Properties predicted by machine learning for materials that may not exist (not simulated directly):

Crystal; Space group; Method; Result
Nb6PtAl; #200; ML-r2SCAN; ρ·λ 12.5 ×10⁻¹⁶ Ω m²
Ba2Pt4Au3In; #115; ML-r2SCAN; −Re(ε)/Im(ε) at a wavelength of 633 nm 0.13